Predictions of a model fitted to DFT for materials that may not exist (not first-principles results)

## WBa₂O₂N₂ [P2₁/c]
ML-r²SCAN results
energy of formation: -2.03 eV/atom

## Y3Si5 on SiGe(110)
ML-r²SCAN with HSE06 band edges results
remark: this method failed a lab check
electron barrier: 0.67 eV

## Ga₂BaSiS₆ [P1], (112) facet, from the bulk band edges
ML-HSE06 results
ionization energy: 7.08 eV

## Sc₃TmO₆ [P2₁/c]
ML-HSE06 results
remark: 4f levels left out
predicted band gap: 5.75 eV

## SGe₂ [Fddd]
ML-r²SCAN results
bulk modulus: 41.7 GPa

## a-BSiYOxNy (B:Si:Y = 58:24:18, O:N = 85:15)
ML-r²SCAN results
remark: a learned potential made the glass
static dielectric constant: 6.82

## Tl₆Li₂Si₂Ge₃S₁₃ [C2/c]
ML-HSE06 with spin-orbit coupling results
predicted band gap: 2.58 eV

## Mg3Ta4O12I2 [P21/c]
ML-r²SCAN results
shear modulus: 41.4 GPa

## NbMoRh6 [P4/mmm], (100) surface
ML-r²SCAN results
work function: 4.53 eV

## MgPtF6 [R-3]
ML-r²SCAN+U results
hole mass: 6.2 m_e

## kesterite ZnAg₂SiSe₄, substitutional Cu impurity at the Si site (CuSi)
ML-r²SCAN with HSE06 band edges results
remark: further charges may be stable
transition level above valence band (0/-1): 0.85 eV

## Li17P4Br6N10Cl [Fm-3m]
ML-r²SCAN results
energy of formation: -1.23 eV/atom